Machine-learning estimates for possibly hypothetical materials (not calculations):

NbAl₃ contact to Si (001) by ML-DFT (r2SCAN) -> interface energy 1.30 J/m²
YZr₂Si₂(1 1 1) surface [No. 127] by ML-DFT (r2SCAN) -> work function 3.76 eV
Si₀.₄La₀.₃Al₀.₃O₁.₇ glass by an ML model of a learned potential -> density 3.82 g/cm³
Mn₃TiO₈ [No. 12] by ML-hybrid DFT (HSE06) -> estimated band gap 2.57 eV
amorphous Sn17Se83 by ML-r2SCAN+rVV10 (remark: a learned potential made the glass) -> density 4.56 g/cm³
TiSb contact to GaAs (110) by ML-r2SCAN with HSE06 band edges (remark: this method failed a lab check) -> electron barrier 0.51 eV
Ca₃SeS₂ [No. 164], arsenic substitutional on selenium, under the most favorable growth conditions for the defect by ML-r2SCAN with HSE06 band edges (remark: further charges may be stable) -> formation energy with Fermi level in mid gap 0.56 eV
monolayer Sb2Te3 on Zn(10-10) by ML-r2SCAN+rVV10 with HSE06 band edges (remark: this method failed a lab check) -> electron barrier -0.15 eV
Ge/Si₀.₉₆₈₇₅Ge₀.₀₃₁₂₅ heterojunction on Si₀.₇₅Ge₀.₂₅(001) by ML-HSE06+SOC (remark: this method failed a lab check) -> hole barrier from the first layer into the second 0.92 eV
Sr5Si2Sb6 [Pnma], Sr vacancy, in the growth that favours it most by ML-r2SCAN+rVV10 with HSE06 band edges (remark: further charges may be stable) -> formation energy with Fermi level in mid gap 1.31 eV
amorphous La₀.₈Al₀.₂O₁.₅ in contact with monolayer MoS₂ by ML-r2SCAN with hybrid band edges (remark: a learned potential made the glass; this method failed a lab check) -> electron barrier 3.73 eV
FeSi (100) deposited on SrTiO₃ (110) by ML-r2SCAN+rVV10 (remark: this method failed a lab check) -> work of separation 1.50 J/m²
GaAs₀.₅₆₂₅P₀.₁₂₅Sb₀.₃₁₂₅/In₀.₃₇₅Ga₀.₆₂₅As heterojunction on InP(001) by ML-HSE06+SOC (remark: this method failed a lab check) -> electron barrier from the first layer into the second -0.36 eV
K₂NaGaH₂F₄ [No. 146], interstitial sodium (Naᵢ) diffusion, ion charge: 2, path: the easiest by ML-r2SCAN+rVV10 on a learned potential's paths -> migration barrier 0.28 eV
Ag3Sb on ZnO(0001) by ML-DFT (r2SCAN) -> interface energy 0.93 J/m²
In0.125Ga0.875As0.4375P0.5625/In0.5625Ga0.4375P on GaAs(001) by ML-HSE06+SOC (remark: this method failed a lab check) -> electron barrier from the first layer into the second -0.07 eV
CdTe (111)B/CuAlS₂ (101) heterostructure by ML-r2SCAN+rVV10 with HSE06 band edges -> valence offset (film less substrate) 0.43 eV
Fm-3m LiF(100) on Fm-3m K2Pt(111) by ML-r2SCAN+rVV10 (remark: this method failed a lab check) -> work of separation 0.21 J/m²
MgZn₃Cd₇Hg₂₁Se₃₂ [No. 42] by ML-r2SCAN+rVV10 -> bulk modulus 54 GPa
MoNi₃ contact to Ga₂AsP (001) by ML-r2SCAN with HSE06 band edges (remark: this method failed a lab check) -> electron barrier 1.13 eV
In₀.₁₂₅Ga₀.₈₇₅As₀.₄₃₇₅P₀.₅₆₂₅/Ge heterojunction on GaAs(001) by ML-HSE06+SOC (remark: this method failed a lab check) -> electron barrier from the first layer into the second -0.18 eV
KGaP₄O₁₂ [No. 12] by ML-DFT (r2SCAN) -> estimated band gap 5.94 eV
Au3In on InGaAs2(110) by ML-DFT (r2SCAN) -> interface energy 0.40 J/m²
Nb [P63/mmc], dilute Zr solute by ML-DFT (r2SCAN) -> heat of solution from its element 0.29 eV
La₂GeTe₄ [No. 55], calculated at 300 K by ML-r2SCAN+rVV10 -> isotopically pure lattice thermal conductivity 0.79 W/(m K)
Mg₂ZrO₄ [No. 227], Zr/Mg site exchange, charge: 0 by ML-r2SCAN+U -> energy to exchange two nearby atoms 1.46 eV
In₀.₀₆₂₅Ga₀.₉₃₇₅Sb/In₀.₃₇₅Al₀.₆₂₅As₀.₅₆₂₅P₀.₄₃₇₅ heterojunction on In₀.₇₅Al₀.₂₅As(001) by ML-HSE06+SOC (remark: this method failed a lab check) -> hole barrier from the first layer into the second 1.08 eV
HfC (001)/AgMg (110) interface by ML-r2SCAN+rVV10 (remark: this method failed a lab check) -> work of separation 1.70 J/m²
TePd5PtRh5 [Cmm2] by ML-DFT (r2SCAN) -> bulk modulus 204 GPa
amorphous As31Sb7Se16Te46 by ML-hybrid DFT (HSE06) (remark: a learned potential made the glass) -> estimated gap without tail states 1.45 eV
amorphous B0.8Al0.2O1.5 on 4H-SiC by ML-r2SCAN with hybrid band edges (remark: a learned potential made the glass; this method failed a lab check) -> electron barrier 2.98 eV
amorphous SiO2/HfO2 with an oxide layer of 75% Dy and 25% Sm by ML-DFT (r2SCAN) (remark: a learned potential made the glass; this method failed a lab check; the HfO2 is largely crystalline) -> threshold shift -0.415 V